{"formula": "ordered Rb0.5Na0.5O2", "sg": "No. 2", "xc": "ML-r2SCAN", "electron effective mass [m_e]": 6.0}
{"formula": "C12H24INaO6", "sg": "No. 148", "xc": "ML-r2SCAN+rVV10", "electron effective mass [m_e]": 1.18}